- B2 S6 Sr3 in C2/c, no. 15, La_Sr center: ML-HSE06 (remark: further charges may be stable) (+/0) level relative to the valence band maximum 2.70 eV
- glassy Hf-Te-La-O (cation ratio Hf:Te:La = 51:30:19): ML-r²SCAN+rVV10 (remark: a learned potential made the glass) energy of formation ΔE_f -2.93 eV atom⁻¹
- As1 Rh1 Se1 in P2₁, no. 4: ML-r²SCAN+rVV10 predicted bandgap energy 0.87 eV
- B1 Ir1 in Cmcm, no. 63: ML-r²SCAN electron-phonon resistivity at 300 K 10.7 μΩ-cm
- Au1 Ge1 Se3 in P-1, no. 2, Ge and Au on each other's sites, charge: 0: ML-r²SCAN+rVV10 site-exchange energy for two neighboring atoms 1.23 eV
- Ni1 Pt1 Zr2 in Amm2, no. 38, (0 0 1) surface: ML-PBEsol WF 3.73 eV
- Br2 Cl4 Cs2 Si1 in I-4m2, no. 119: ML-r²SCAN+rVV10 hole mass 2.26 mₑ
- As3 Cu3 Ge3 In2 Ti1 in I4/mmm, no. 139: ML-r²SCAN predicted bandgap energy 0.00 eV
- OsP₂(010) (Pnnm)/LiCl(100) (Fm-3m): ML-r²SCAN+rVV10 (remark: this method failed a lab check) work of separation per unit area 0.25 J/m²
- Hf1 Pd1 Si2 in Pnma, no. 62: ML-r²SCAN electron-phonon resistivity at 300 K 40.9 μΩ-cm
- glassy germanium-arsenic-phosphorus-selenium (12 at.% Ge, 45 at.% As, 9 at.% P and 34 at.% Se): ML-r²SCAN+rVV10 (remark: a learned potential made the glass) mass density ρ_m 4.40 g/cc
- B4 Ca1 Nb1 in P6/mmm, no. 191: ML-PBEsol shear modulus μ 188 GPa